{"formula": "gallium in copper at 750 K", "xc": "ML-DFT-r2SCAN", "Gibbs free energy of grain boundary segregation [eV]": -0.22}
{"formula": "Pd3Sn", "sg": "Pm-3m, no. 221", "case": "V_{Pd} (q = 0), under palladium-rich conditions", "xc": "ML-DFT-r2SCAN", "formation energy [eV]": 1.22}
{"formula": "BaSc2Si2O8", "sg": "R-3", "xc": "ML-r2SCAN+rVV10, averaged at 300 K", "average effective mass of holes [m_e]": 4.8}
{"formula": "V3Sb/ZnO (10-10)", "xc": "ML-DFT-r2SCAN", "interface energy E_int [J/m^2]": 0.51}
{"formula": "MgO4Rh2 (2 0 1)", "sg": "Pnma, no. 62", "xc": "ML-DFT-r2SCAN", "surface formation energy [J/m^2]": 1.83}
{"formula": "C2H6SnCuBr7", "sg": "P21/c, no. 14", "case": "V_{C} (q = 0), under carbon-rich conditions", "xc": "ML-r2SCAN+rVV10", "formation energy [eV]": 0.57}
{"formula": "BaTiO3/LaScO3 on SrTiO3(001)", "xc": "an ML model of a dielectric-dependent hybrid + SOC", "remark": "this method failed a lab check", "barrier height for electrons going from the first layer to the second layer [eV]": 2.81}
{"formula": "Cr2InSi8TeTl2", "sg": "C2/m, no. 12", "xc": "ML-DFT-r2SCAN", "shear modulus [GPa]": 33.0}
{"formula": "SrCr on top of a-HfO2", "xc": "ML-DFT-r2SCAN", "remark": "a learned potential made the glass", "unrelaxed work of separation [J/m^2]": 2.65}
{"formula": "AgDyO2", "sg": "R-3m, no. 166", "xc": "ML-optB86b-vdW", "remark": "4f levels left out", "estimated band-gap energy [eV]": 2.47}
{"formula": "AcCsS3Sn", "sg": "P21/m, no. 11", "xc": "ML-DFT-r2SCAN", "ε∞ (r2SCAN)": 4.94}
{"formula": "At6Ba21F42H2Mg", "sg": "Cmmm, no. 65", "xc": "ML-DFT-r2SCAN", "ε∞ (r2SCAN)": 2.68}